Every entry in this file is a machine-learned estimate of what the listed functional would return, not a calculated or measured result. Some random noise has been added.

Within surrogate r²SCAN, the solute segregation energy (energy with the dopant at its preferred interface site less that with it in the semiconductor) for substitutional germanium on the Si site located at the Si (001)/Au2Ga boundary (remark: an idealized interface) comes to 0.02 eV.
Question: For the YIn3/Si (110) heterointerface hosting a single bismuth atom replacing Si (remark: an idealized interface), what is the bulk-to-interface transfer energy (dopant energy at the best interface site minus that in the semiconductor) in surrogate r²SCAN? Answer: about -1.5 eV.
The value we adopt for the surrogate r²SCAN segregation energy (negative when the best interface site is more stable than a site inside the semiconductor) of a single molybdenum interstitial sitting between the LuSi film and the SiGe (001) surface (remark: an idealized interface) is about -1.3 eV.
With the surrogate r²SCAN functional, the minimum segregation energy (interface minus semiconductor interior, at the most favourable site) for an interstitial niobium atom at the buried interface of amorphous Y0.9Hf0.1O1.55-covered SiGe3 (001) (remark: an idealized interface; a learned potential made the glass) works out to -3.8 eV.
Here the interface segregation energy for a single zinc atom replacing Ge at the interface of Ga on Ge (001) (remark: an idealized interface) is given by surrogate r²SCAN as -0.38 eV.
The surrogate r²SCAN segregation energy (dopant energy at the best interface site minus that inside the semiconductor) for a single cobalt interstitial at the interface of Si (001) with an overlayer of Hf (remark: an idealized interface) is about -2.5 eV.
If you need the dopant segregation energy (positive if the dopant prefers the semiconductor interior to every interface site) for hydrogen at an interstitial site located at the Si (001)/NbAl3 (D022) boundary (remark: an idealized interface), surrogate r²SCAN gives -0.62 eV.
